# Values estimated by a neural network for real and hypothetical materials

When a Nb(110) [Im-3m]/TbN(100) [Fm-3m] stack is calculated with ML-r²SCAN+rVV10 (remark: this method failed a lab check), the work of interfacial separation is 2.14 J/m^2.
We ran ML-r²SCAN+rVV10 on Ga₄AsP₃ [Amm2] and found that its shear modulus G is 55 GPa.
We ran ML-r²SCAN+rVV10 on the interface between Cr(110) and W₂B(101) (CuAl2 type) (remark: this method failed a lab check) and found that its work of separation (WoS) is 4.82 J/m^2.
We ran ML-r²SCAN+rVV10 on the (001) surface of YSeBr [Pmmn] and found that its IP is 6.74 eV.
When K2BeSnAs2 [P3m1] is calculated with ML-r2SCAN, the hole effective mass is 0.47 m₀.
When interstitial O diffusion in Be₃MgO₄ [Pmn2₁] (ion charge: 2, path: the easiest) is calculated with ML-r²SCAN on a learned potential's paths, the E_m is 0.54 eV.
When In2SiO5 [Pnma] is calculated with ML-r²SCAN, quasi-harmonic to first order, the direction-averaged linear expansion coefficient α_L(300 K) computed with the r2SCAN functional is 4.8 ppm/°C.
When HgYRbTe₃ [Cmcm] (300 K) is calculated with ML-r²SCAN+rVV10, the isotopically pure lattice thermal conductivity is 0.74 W/m-K.
When V_Sr[0] in Bi₂Sr₂O₂Te₃ [C2/m] (Sr-rich conditions) is calculated with ML-r²SCAN+rVV10, the E_f is 6.46 eV.
We ran ML-r2SCAN on AlAgLa₄ [P4/mmm] and found that its heat of formation is -0.22 eV per atom.
We ran ML-r²SCAN+rVV10 on PuCe₃Ag₃S₈ [R-3m] and found that its predicted energy gap is 0.00 eV.
We ran ML-r2SCAN on amorphous Bi56Y30Al14 oxide (remark: a learned potential made the glass) and found that its dielectric constant κ (static) is 20.4.
When the β-(Al₀.₇₅In₀.₂₅)₂O₃/β-Al₀.₂₅In₀.₂₅Ga₁.₅O₃ heterojunction, coherently strained to (−201)-oriented β-Ga₂O₃ is calculated with an ML model of a dielectric-dependent hybrid+SOC (remark: this method failed a lab check), the VBO (first layer relative to the second layer) is -0.18 eV.
When GaN(0001)A [P6₃mc] deposited on Ba₃As₂O₈(01-12) [R-3m] is calculated with ML-r²SCAN+rVV10 with HSE06 band edges, the VBO (film relative to the substrate) is 1.44 eV.
We ran ML-r2SCAN on the (311) surface of Co₄Mn₂B₃ [Pmma] and found that its E_vac − E_F is 4.62 eV.
When Ti₂Ag₆O₇ [C2/c] is calculated with ML-r²SCAN+rVV10, the predicted energy gap is 1.03 eV.
When glassy indium-arsenic-selenium (19 at.% In, 15 at.% As and 66 at.% Se) is calculated with ML-r²SCAN+rVV10 (remark: a learned potential made the glass), the elastic modulus is 22.1 GPa.
When Sc2Ga2Al [Fdd2] is calculated with ML-r2SCAN, the heat of formation is -0.61 eV per atom.
When Ni_Ge in K₄GeO₄ (potassium orthogermanate) [P-1] is calculated with ML-r²SCAN with HSE06 band edges (remark: further charges may be stable), the E(+/0) - E_VBM is 1.15 eV.
When Pu_Hf in PuHf₃S₈ [R-3m] (Δμ at the growth limit of lowest defect ΔH_f) is calculated with ML-r²SCAN+rVV10 with HSE06 band edges (remark: further charges may be stable), the defect formation energy with E_F halfway between the VBM and CBM is 0.71 eV.
We ran ML-r2SCAN on the a-SiO₂/a-HfO₂ heterostructure with a ternary oxide interlayer of 75 cation% Ra and 25 cation% P (remark: a learned potential made the glass; this method failed a lab check; the HfO2 is largely crystalline) and found that its threshold voltage shift is -1.097 V.
We ran an ML model of a dielectric-dependent hybrid+SOC on the K₀.₅Ag₀.₅NbO₃/Sr₀.₅Pb₀.₅TiO₃ heterojunction, coherently strained to (001)-oriented Ba₀.₅Ca₀.₅HfO₃ (remark: this method failed a lab check) and found that its CBO (second layer relative to the first layer) is 0.42 eV.
We ran ML-r²SCAN+rVV10 on the interface between Al(001) and ZrO₂(101) (tetragonal zirconia structure) (remark: this method failed a lab check) and found that its work of separation (WoS) is 1.06 J/m^2.
We ran ML-r²SCAN+U on Mg2HfSe4 [I41/amd] and found that its α_V/3 at room temperature is 9.7 ppm/°C.